All results below come from a machine-learned surrogate that estimates what the named method would give; none is a calculation or measurement. Some random noise has been added.

Applied to H at an interstitial site next to the B_i defect in SiGe (F-43m), surrogate HSE06 gives the association energy (energy released on pairing, with all species neutral) as 2.5 eV.
With the surrogate HSE06 functional, the interstitial trapping energy for the defect in Si made by adding an interstitial Hf atom to a vacant site bordered by four Ge in substitutional positions (remark: all defects neutral) works out to about 3.5 eV.
The short answer is that the surrogate HSE06 neutral-interstitial binding energy for the defect in silicon made by adding interstitial Ni to a dopant-vacancy complex of composition Al2V is about 2.1 eV.
Question: For a cluster of three S and one Sn substituted next to a vacancy in germanium (remark: all defects neutral), what is the total vacancy-dopant binding energy in surrogate HSE06? Answer: 6.93 eV.
Based on surrogate HSE06, the binding energy (drop in energy from two distant neutral defects to one neutral pair) for Au at an interstitial site with the Nb interstitial as its nearest neighbour in silicon is estimated at 0.9 eV.
